Neural-network predictions for known or invented materials.

Within ML-r2SCAN meta-GGA, NiCu11Al8 [R-3m] is found to have a G of 57 GPa.
A vacant O site in triclinic Ag4Nb3Na8K3O15 [P1] was studied in ML-r²SCAN with HSE06 band edges (remark: further charges may be stable), where its (0/-) charge transition level above the VBM equals 2.7 eV.
a (111)-oriented orthorhombic Sc4Ge7Cl surface [Cmcm] was studied in ML-r²SCAN+rVV10, where its surface energy γ equals 1.1 J m-2.
orthorhombic Mn2Ba2O4Se [Pnma] was studied in ML-r²SCAN and HSE06, where its ε(0) equals 13.
Within ML-r2SCAN meta-GGA, CaRh2Sc2Pt [P4/mmm] is found to have a B0 of 111 GPa.
1L-α-In2Se3 (tetrahedral In down)/Co (10-10) was studied in ML-r²SCAN+rVV10 with HSE06 band edges (remark: this method failed a lab check), where its Ec − EF at the interface equals 0.2 eV.
hexagonal MoB2S4 [P63/mmc] was studied in ML-r²SCAN+rVV10, where its formation energy per atom equals -0.7 eV/atom.
a (31-1)-oriented monoclinic Ta5ScC4 surface [C2/m] was studied in ML-r2SCAN meta-GGA, where its surface energy γ equals 2.2 J m-2.
Within ML-r²SCANh, orthorhombic ordered MgGeSb1.5P0.5 [Amm2] is found to have an ε_inf of 11.
Within ML-r2SCAN meta-GGA, ScNbAl6F20 [P21/m] is found to have an effective mass of electrons of 17 m_0.
Within ML-r2SCAN meta-GGA, Ca9Ta3Ni32Al14 [Cmm2] is found to have a G of 63 GPa.
RuAl (110) deposited on LiTaO3 (10−10) was studied in ML-r²SCAN+rVV10 with HSE06 band edges, where its Ec − EF at the interface equals 1.4 eV.